Machine-learning estimates, not calculations

Pb(001) on ZrSi(210) (FeB structure) was studied in ML-predicted r2SCAN+rVV10 (remark: this method has passed no lab check, and failed one on pairs that react), where its reversible work per unit area to separate the interface into two free surfaces equals 1.3 J/m^2.
Within ML-predicted r2SCAN+rVV10, a film of Cu (110) on Cu$_{2}$ZnGeSe$_{4}$ (001) (remark: this method failed a lab check: work of separation) is found to have a work per unit area to separate the interface into two free surfaces of 1.5 J/m^2.
a film of NaCl (100) on ScPdSb (100) was studied in ML-predicted r2SCAN+rVV10, where its work per unit area to separate the interface into two free surfaces equals 0.4 J/m^2.
Within ML-predicted r2SCAN+rVV10, a film of ZrNi$_{3}$ (0001) on MgBe$_{2}$N$_{2}$ (0001) (remark: this method failed a lab check: work of separation) is found to have a work per unit area to separate the interface into two free surfaces of 1.5 J/m^2.